1. Hf₂₄.₁Ti₆.₄Sc₃.₄O₆₆.₁ glass: ML-r2SCAN+rVV10 (remark: a learned potential made the glass) density 8.05 g/cm³
2. Si₂₁.₂Hf₁₇.₃O₃₀.₈N₃₀.₈ glass: ML-r2SCAN+rVV10 (remark: a learned potential made the glass) density 6.17 g/cm³
3. glassy cobalt-zirconium-molybdenum (77 at.% Co, 17 at.% Zr and 6 at.% Mo): ML-r2SCAN (remark: a learned potential made the glass) density 8.50 g/cm³
4. Hf₂₂.₃Si₉.₁Al₂.₄O₆₆.₃ glass: ML-r2SCAN+rVV10 (remark: a learned potential made the glass) density 7.08 g/cm³
5. amorphous Si84Mn16 oxide: ML-r2SCAN+rVV10 (remark: a learned potential made the glass) density 2.57 g/cm³
6. Ta₂₀.₄Zr₉.₆O₇₀.₁ glass: ML-r2SCAN+rVV10 (remark: a learned potential made the glass) density 7.07 g/cm³
7. amorphous In48Mg21Si16Zn15 oxide: ML-r2SCAN+rVV10 (remark: a learned potential made the glass) density 5.35 g/cm³
8. glassy iron-cobalt-gallium-boron (36 at.% Fe, 33 at.% Co, 5 at.% Ga and 26 at.% B): ML-r2SCAN (remark: a learned potential made the glass) density 7.68 g/cm³
9. Sn₂₃.₆Si₇.₉Zn₂.₇O₆₅.₈ glass: ML-r2SCAN+rVV10 (remark: a learned potential made the glass) density 5.50 g/cm³
10. glassy cobalt-sodium-iron-boron (36 at.% Co, 22 at.% Na, 9 at.% Fe and 33 at.% B): ML-r2SCAN (remark: a learned potential made the glass) density 4.87 g/cm³
11. glassy molybdenum-cobalt-boron (56 at.% Mo, 30 at.% Co and 14 at.% B): ML-r2SCAN (remark: a learned potential made the glass) density 9.40 g/cm³
12. amorphous Bi20Si15Te65: ML-r2SCAN+rVV10 (remark: a learned potential made the glass) density 5.41 g/cm³